Estimates for ideal, clean interfaces

[estimated r²SCAN+rVV10] Ni3P(110) [I-4] grown on SrHCl(001) [P4/nmm] (remark: this method failed a lab check: work of separation): work per unit area to separate the interface into two free surfaces = 0.45 J m⁻²
[estimated r²SCAN+rVV10] ZrMo2(111) [Fd-3m] grown on Ta2C(0001) [P-3m1]: work per unit area to separate the interface into two free surfaces = 6.31 J m⁻²
[estimated r²SCAN+rVV10] Y5Si3(0001) [P63/mcm] grown on ZnGeO3(0001) [R-3] (remark: this method failed a lab check: work of separation): work per unit area to separate the interface into two free surfaces = 2.73 J m⁻²
[estimated r²SCAN+rVV10] VN(100) [Fm-3m] grown on CaHCl(001) [P4/nmm] (remark: this method failed a lab check: work of separation): work per unit area to separate the interface into two free surfaces = 0.32 J m⁻²
[estimated r²SCAN+rVV10] LaSb(100) [Fm-3m] grown on TaNi2(112) [I4/mmm]: work per unit area to separate the interface into two free surfaces = 2.43 J m⁻²
[estimated r²SCAN+rVV10] Al-terminated Nb2AlC(0001)/In(101) interface (remark: this method has passed no lab check, and failed one on pairs that react): reversible work per unit area to separate the interface into two free surfaces = 1.8 J m⁻²
[estimated r²SCAN+rVV10] YbSi2(11-20) [P6/mmm] grown on YSi(001) [Cmcm]: work per unit area to separate the interface into two free surfaces = 1.53 J m⁻²
[estimated r²SCAN+rVV10] SrHg(110) [Pm-3m] grown on TaC(100) [Fm-3m]: work per unit area to separate the interface into two free surfaces = 1.39 J m⁻²